Properties predicted by machine learning for materials that may not exist

At the ML-r²SCAN level, Sr3N2 (strontium nitride) in Ia-3, no. 206 shows a highest lattice vibrational frequency of 437 cm^-1.
At the ML-r²SCAN level, intermetallic Zr11Nb7Ag3Pb in Pm-3n, no. 223 shows a highest lattice vibrational frequency of 212 cm^-1.
At the ML-r²SCAN level, the barium thulium oxide Ba3Tm4O9 in R32, no. 155 shows a highest lattice vibrational frequency of 695 cm^-1.
At the ML-r²SCAN level, the calcium gallium tantalum oxide Ca4GaTaO8 in Cmmm, no. 65 shows a highest lattice vibrational frequency of 849 cm^-1.
According to ML-r²SCAN+U, LaNiO(AsO4) in P3m1 has a highest lattice vibrational frequency of 894 cm^-1.
According to ML-r²SCAN+rVV10, the copper gallium indium selenide CuGaInSe in Cc, no. 9 has a highest lattice vibrational frequency of 245 cm^-1.
At the ML-r²SCAN level, YPO4 (yttrium phosphate) in C2/c, no. 15 shows a highest lattice vibrational frequency of 1166 cm^-1.
At the ML-r²SCAN level, ScAu2S in Fm-3m shows a highest lattice vibrational frequency of 291 cm^-1.
According to ML-r²SCAN, Ba5Pt2S9 in Cm has a highest lattice vibrational frequency of 369 cm^-1.
According to ML-r²SCAN+rVV10, KLaO4Si in P21, no. 4 has a highest lattice vibrational frequency of 1032 cm^-1.
According to ML-r²SCAN+rVV10, ordered Cd0.5Zn0.5Sb in P212121, no. 19 has a highest lattice vibrational frequency of 197 cm^-1.
According to ML-r²SCAN, AlBO4Sr in Ccc2, no. 37 has a highest lattice vibrational frequency of 1402 cm^-1.